Estimated by a model fitted to DFT

estimated r2SCAN gives vacancy-assisted Lu on Hf sites (with V_Hf) [-5] in HfO2 (P21/c) (monoclinic) a migration enthalpy of 2.82 eV.
surrogate HSE06 gives the Nb_Cu-Be_i complex in cuprite Cu2O a pair binding energy at total charge +2 of -0.02 eV.
ML-estimated HSE06 predicts that Sn substituting for Si in the first coordination shell of an extra Co atom between lattice sites in 4H-SiC has a binding energy in the neutral charge state of 0.13 eV.
estimated HSE06 predicts that interstitial Mn next to interstitial Mn in Si-I has a fixed-charge binding energy (q = +2) of 0.77 eV.
ML-predicted HSE06 predicts that In on the W site next to N at a S site in 2H-WS2 (P63/mmc) has a neutral-state association energy of 0.24 eV.
ML-HSE06 gives Al occupying one B site immediately neighbouring Sn at a site normally held by B in hexagonal BN (remark: shallow levels aren't counted) a ε(-1/-2) referenced to the valence band edge of 5.46 eV.
estimated HSE06 predicts that the C_Ga-Cu_Ga complex in zinc-blende GaAs (F-43m) has a fixed-charge binding energy for C_Ga(+1) + Cu_Ga(-1) → C_Ga–Cu_Ga(0) of 0.55 eV.
surrogate HSE06 gives Lu on La's site next to Si on La's site in hexagonal La2O3 (P-3m1) a binding energy (attraction positive) for Lu_La(+1) + Si_La(+1) → Lu_La–Si_La(+2) of 0.36 eV.
estimated HSE06 predicts that sulfur in place of one nitrogen atom next to a vacant nitrogen site in wurtzite GaN (P63mc) (remark: shallow levels aren't counted) has a location of ε(+2/+1) above the valence band edge of 2.43 eV.
ML-predicted r2SCAN gives Ge in interstitial configuration with charge 0 in GaP (zinc-blende) an energy barrier for diffusion (excluding formation) of 0.69 eV.
ML-predicted HSE06 gives the nearest-neighbour pair of C occupying one Si site and one Li atom in an interstitial position in α-quartz SiO2 (P3221) a binding energy (positive if they attract) (Fermi level at the valence band's top) of -0.51 eV.
surrogate HSE06 gives Zn at a Be site paired with a K interstitial in wurtzite BeO a pair binding energy at total charge -3 of 0.66 eV.
surrogate HSE06 predicts that a nearest-neighbor pair of a Cl_O substitution and Ba on the Sc site in cubic Sc2O3 (Ia-3) has a pair binding energy (Ba_Sc(-1) + Cl_O(-1) → Ba_Sc–Cl_O(-2)) of 0.39 eV.
ML-HSE06 gives B on Sr's site next to a vacancy of Sr in tetragonal SrTiO3 (I4/mcm) (remark: shallow levels aren't counted) a +1/-1 level relative to the VBM of 0.63 eV.
ML-HSE06 predicts that a single K atom replacing Al with substitutional Y on the Al site as its nearest neighbour in theta-Al2O3 has a neutral-state association energy of 0.47 eV.
ML-estimated HSE06 gives beryllium at a tin site next to substitutional antimony on the tin sublattice in alpha-SnO (remark: shallow levels aren't counted) a (+1/0) level measured from the valence band maximum of 0.29 eV.
ML-predicted HSE06 predicts that interstitial K beside an In atom occupying a Ga site in β-Ga2O3 has a binding energy (positive if they attract) (Fermi level at mid-gap) of 0.06 eV.
estimated HSE06 gives one H atom in an interstitial position immediately neighbouring substitutional Pt on the Ge site in diamond-cubic Ge (Fd-3m) (remark: shallow levels aren't counted) a ε(+1/0) − E_V of 0.06 eV.
ML-HSE06 gives Pd on C's site next to a vacancy of C in C (Fd-3m) a binding energy of the complex formed via Pd_C(0) + v_C(0) → Pd_C–v_C(0) of 8.91 eV.
ML-predicted HSE06 predicts that Sb on interstitial sites carrying total charge +2 in zinc-blende ZnSe has a migration enthalpy of 0.9 eV.
ML-HSE06 predicts that a nearest-neighbor pair of substitutional Si on the Ge sublattice and Mg on the Ge site in quartz-type GeO2 (remark: shallow levels aren't counted) has a +1/0 level, VBM-referenced of 0.85 eV.
estimated HSE06 predicts that a complex of Mn at a Hf site and W at a Hf site in Hf0.5Zr0.5O2 in hafnia's polar orthorhombic form, with Hf and Zr in alternate (001) planes has a reaction energy gain for Mn_Hf(-2) + W_Hf(+2) → Mn_Hf–W_Hf(0) of 1 eV.
ML-estimated HSE06 predicts that the Be_Y-Zr_Y pair in bixbyite Y2O3 has a binding energy (positive if they attract) (between neutral defects) of 4.4 eV.
ML-estimated HSE06 gives the C_O substitutional defect immediately neighbouring Ba substituting for La in rhombohedral LaAlO3 (remark: shallow levels aren't counted) a transition level above valence band (-1/-2) of 3.22 eV.